Estimates, from a fitted model

For each compound: ML-estimated thermal expansion coefficient [10⁻⁶ K⁻¹]; ML-estimated Young's modulus [GPa]; ML-estimated T_m [K]; ML-estimated volume per atom [Å³]
Ni2Si0.96Se0.04O4 is 10 229 1900 9.7
Bi$_4$Ta$_3$B$_3$O$_{18}$ is 5.7 143 1500 12.6
TbCaCl6 is 23 25.0 850 29
LiHSeO$_4$ is 27 38.8 590 12.3
Ti3Zn0.8Mn0.2O is 11 210 1800 13.7
Ni2TeO6 (P42/mnm) is 8 207 1400 10.2
CoGa$_8$ is 17 113 640 17.0
ErAlTi$_3$ is 10 125 1500 19.4
Al$_{1.28}$Ga$_{0.72}$O$_3$ is 6.6 335 2000 9.1
Yb0.39Se0.61 is 13 68 1800 26
Pb1.42Ca0.001C0.579O3 is 22 48.4 1000 15.1
MnTi$_2$Lu$_2$SiO$_{10}$ is 6.7 184 1800 11.4
BaMg2As2 is 13 84 1800 27
BaMgGe$_2$O$_6$ is 9 115 1600 13.8
V$_{0.9}$Al$_{0.1}$ is 9 152 1800 14.0
CoB$_2$O$_4$Cl is 10 116 1200 11.3
Zr$_2$Au$_{0.96}$Pt$_{0.04}$ is 10 123 1600 21
NaMn(MoO4)2 is 16 61 1200 14.4
TaPrO4 is 9 178 2100 13.4
Y2BO2 is 10 207 2300 13.8
YbZn2Si2 (I4/mmm) is 15 100 1200 17.9
SnIn$_6$ is 28 17.5 410 26
Rh$_2$Gd$_3$ is 13 58 1300 24
Mg$_{1.2}$Zn$_{0.8}$Sb is 20 59 1100 24
Hf$_3$GeO$_8$ is 5.9 218 2100 10.8
VTiRbO$_5$ is 11 108 1400 14.8
Ho$_{0.5}$Lu$_{1.5}$Sn$_2$Te$_7$ is 13 44.1 1200 32
CrHf is 8 129 2000 16.9
PrCrSb4TeO12 is 11 95 1400 14.8
Rh$_2$SeO$_6$ is 7.6 178 1300 10.8
CuZrSe$_2$ is 13 74 1400 21
Ba3O4 is 16 72 1600 19.5